Approximate values from a learned model for real and hypothetical materials (not calculations):

With ML-r2SCAN meta-GGA, we obtain for amorphous silicon magnesium aluminum oxide (Mg/(Si+Mg+Al) = 0.28, Al/(Si+Mg+Al) = 0.13) (remark: a learned potential made the glass) a static dielectric constant of 5.93. Calculations on amorphous La-doped Al₂O₃ (3 cation % La) with ML-r2SCAN meta-GGA (remark: a learned potential made the glass) yield a static dielectric constant of 9.1.